Formula  Symmetry  Method  Remark  Highest zone-center phonon frequency [cm⁻¹]
K$_{2}$SrMn$_{2}$P$_{2}$O$_{11}$  #14  ML-r²SCAN+U  without LO-TO splitting  1133